Machine-learning estimates, not calculations

At the ML-predicted HSE06 level, Nb substituting for Ga and Si substituting for Ga side by side in wurtzite GaN (remark: shallow levels aren't counted) shows a +2/+1 level relative to the VBM of 2.21 eV.